A fitted model's guesses (not first-principles results).

| formula | space group | case | theory | remark | result |
|---|---|---|---|---|---|
| GaLaN2 | P4/nmm, tetragonal | - | ML-DFT-r2SCAN | - | estimated E_gap 0.15 eV |
| ordered InSe0.5S1.5 | P3m1, trigonal | - | ML-r²SCAN+rVV10 | - | effective mass of a hole (m*_h) 1.19 m0 |
| β-Al0.5Ga1.5O3/β-Al0.75In0.25GaO3 on β-Al0.5In0.5GaO3(010) | - | - | an ML model of a dielectric-dependent hybrid + SOC | this method failed a lab check | VBO (β-Al0.5Ga1.5O3 relative to β-Al0.75In0.25GaO3) 0.08 eV |
| glassy Ni0.94O0.06 (density 2.308 g/cm³) | - | - | ML-r²SCAN+rVV10 | a learned potential made the glass | Young's modulus E 147 GPa |
| Ba5Hf2In8STe12 | Fmm2, orthorhombic | - | ML-r²SCAN+rVV10 | - | effective mass of a hole (m*_h) 0.41 m0 |
| As2CaPd4 | Cmmm, orthorhombic | - | ML-DFT-r2SCAN | - | estimated E_gap 0.00 eV |
| Mn2O3 | Cmcm | - | ML-r²SCAN and r²SCAN+rVV10 | - | electronic dielectric constant 7.38 |
| mercury titanate (HgTiO3) | C2/m, monoclinic | (11-1) surface plane | ML-DFT-r2SCAN | - | ionization potential 7.07 eV |
| N8Si2Ti5 | P-3m1, trigonal | (0001) surface plane | ML-DFT-r2SCAN | - | work function 5.16 eV |
| S3SnZn | Pnma, orthorhombic | at a temperature of 300 K | ML-DFT-r2SCAN | - | lattice thermal conductivity κ_l in the absence of isotopic disorder 4.3 W/(m·K) |
| Ba9Mg6Ta5W4 | C2/m, monoclinic | (31-1) surface plane | ML-r²SCAN+rVV10 | - | surface energy σ 0.54 J m⁻² |
| Hf (0001) on top of MgSiN2 (100) (β-NaFeO2 type) | - | - | ML-r²SCAN+rVV10 | this method failed a lab check | interface separation energy 3.09 J m⁻² |
| Ge5Al3C | P63/mcm | - | ML-DFT-r2SCAN | - | estimated E_gap 0.00 eV |
| AgCu4Zn2 | Immm, orthorhombic | - | ML-DFT-r2SCAN | - | shear modulus of elasticity 38.3 GPa |
| ordered CdTe0.75S0.25 | Pmm2, orthorhombic | S_Cd, growth conditions most conducive to defect formation | ML-r²SCAN+rVV10 with HSE06 band edges | further charges may be stable | formation energy (E_F = E_g/2) 2.28 eV |
| CeKNa7O18Si6 | R-3m, rhombohedral | - | ML-DFT-r2SCAN | - | estimated E_gap 2.23 eV |
| Cs2Mg3Te4 | Ibam, orthorhombic | - | ML-r²SCAN+rVV10, with PBEsol+U's ε∞ | - | static relative permittivity 8.7 |
| HfV2MoO6 | R3 | - | ML-r²SCAN+U | without LO-TO splitting | top zone-centre optical mode 651 cm-1 |
| glassy Ge0.17Te0.43Se0.4 | - | - | ML-r²SCAN+D3 | a learned potential made the glass | estimated bandgap without tail states 1.20 eV |
| Ti(0001) on Na2O(111) (antifluorite structure) | - | - | ML-r²SCAN+rVV10 | this method failed a lab check | interface separation energy 0.74 J m⁻² |
| PdTi2 | I4/mmm, tetragonal | V_Ti migration, path: the easiest | ML-r²SCAN on a learned potential's paths | - | migration energy 0.60 eV |
| O6Pb2VY | Fm-3m, cubic | N_O | an ML model of the study of a defect (r²SCAN, against HSE06's band edges) | further charges may be stable | ΔH_f of the defect at E_F = E_VBM + E_g/2 in its most favorable growth limit 2.89 eV |
| CaGe2Ir | Immm, orthorhombic | (015) surface plane | ML-DFT-r2SCAN | - | work function 3.74 eV |
| InAs/In0.5Ga0.5As on InP(001) | - | - | ML-HSE06 + SOC | this method failed a lab check | CBO (In0.5Ga0.5As relative to InAs) 0.19 eV |